Calculated results with some random noise added

formula & space group & system & functional & remark & result \\
\hline
HfZrO4 & Pc & substitutional Al on the Hf sublattice paired with a N_O substitution, an ordered alloy & approximate HSE06 & - & transition level above valence band (+3/+1) 2.26 eV \\
rock-salt MgO & - & N on O's site next to Na on Mg's site & approximate HSE06 & - & location of ε(0/-1) above the valence band edge 1.86 eV \\
zinc-blende SiGe & F-43m & C on the Si site paired with a F atom at an interstitial site, an ordered alloy & approximate HSE06 & C_Si–F_i(+1) can rearrange into a lower defect; C_Si–F_i(-1) can rearrange into a lower defect & ε(+1/-1) above the valence band maximum 0.94 eV \\
polar orthorhombic HfO2 & - & complex of aluminum replacing a hafnium atom and a Zr_Hf substitution & approximate HSE06 & - & thermodynamic 0/-1 level above the valence band 0.81 eV \\
α-Al2O3 & R-3c & 1NN complex of one H atom in an interstitial position with a single Ga atom replacing Al & approximate HSE06 & - & transition level for +1/-1 relative to the VBM 5.96 eV \\
diamond cubic Si & Fd-3m & Pt substituting for Si directly beside H at an interstitial site & approximate HSE06 & at or just beyond a band edge in HSE06 & transition level above valence band (-1/-2) 1.62 eV \\
bulk 2H-MoS2 & - & vacant Mo site & approximate HSE06 & - & E(0/-1) − E_VBM 0.13 eV \\
beta-Ga2O3 & C2/m & nearest-neighbor pair of magnesium on the gallium site and beryllium substituting for gallium & approximate HSE06 & - & 0/-1 level, VBM-referenced 1.31 eV \\
wurtzite AlN & - & Ge on the Al site beside Ca replacing an Al atom & approximate HSE06 & - & position of the 0/-2 level above the VBM 5.92 eV \\
germanium & - & vacant Ge site paired with a single Ge vacancy at nearest-neighbour distance & approximate HSE06 & v_Ge–v_Ge(0) may not be converged & 0/-2 thermodynamic level (from VBM) 0.34 eV \\
wurtzite GaN & - & lithium substituting for gallium beside beryllium on the gallium site & approximate HSE06 & the host may rearrange around Be_Ga–Li_Ga(+1); the host may rearrange around Be_Ga–Li_Ga(0) & transition level above valence band (+1/0) 0.42 eV \\
α-quartz SiO2 & P3221 & 1NN complex of a single Al atom replacing Si with Hf substituting for Si & approximate HSE06 & - & position of the 0/-1 level above the VBM 1.03 eV \\
tetragonal SrTiO3 & - & Al on Ti's site next to La on Sr's site & approximate HSE06 & sensitive to the host's soft mode; the perfect host can distort, which the reference lacks & ε(+2/0) referenced to the valence band edge 0.52 eV \\
zinc-blende ZnSe & - & Li in place of one Zn atom paired with a vacancy on the Zn site & approximate HSE06 & Li_Zn–v_Zn can rearrange into a lower defect & energy of the -2/-3 transition above the valence band top 0.87 eV \\
C & Fd-3m & As_C-C_i complex & approximate HSE06 & - & E(0/-1) − E_VBM 4.26 eV \\
rhombohedral perovskite LaAlO3 & - & nearest-neighbour configuration of the La vacancy and Si at a site normally held by Al & approximate HSE06 & the host may rearrange around Si_Al–v_La(0) & transition level above valence band (0/-1) -0.1 eV \\
monoclinic ZrO2 & P21/c & substitutional Nb on the Zr site as a nearest neighbour of a single Ge atom replacing Zr & approximate HSE06 & - & (-1/-2) level measured from the valence band maximum 4.16 eV \\
beta-Si3N4 & P63/m & P atom occupying a Si site paired with Si in place of one N atom & approximate HSE06 & P_Si–Si_N(-1) can rearrange into a lower defect; P_Si–Si_N(-2) can rearrange into a lower defect; P_Si–Si_N can rearrange into a lower defect & ε(-1/-2) referenced to the valence band edge 5.07 eV \\
2H-WSe2 & P63/mmc & Ti at a W site & approximate HSE06 & - & 0/-1 thermodynamic level (from VBM) -0.3 eV \\
zinc-blende GaAs & - & B at a Ga site next to a Ga vacancy & approximate HSE06 & B_Ga–v_Ga can rearrange into a lower defect & transition level above valence band (-1/-2) 0.49 eV \\
cubic Y2O3 & Ia-3 & N at an O site & approximate HSE06 & - & thermodynamic +2/0 level above the valence band 1.64 eV \\
4H-SiC & - & complex formed by a F substitutional on C and a vanadium substitutional on Si & approximate HSE & - & ε(2+/3+) − E$_v$ -0.18 eV \\
cuprite Cu2O & - & extra, interstitial H atom & approximate HSE06 & the host may rearrange around H_i(-1) & 0/-1 charge-state transition energy above the VBM 1.46 eV \\
hafnon, HfSiO4 & - & Al on Si's site next to La on Hf's site & approximate HSE06 & Al_Si–La_Hf can rearrange into a lower defect & ε(-1/-2) − E_V 1.42 eV \\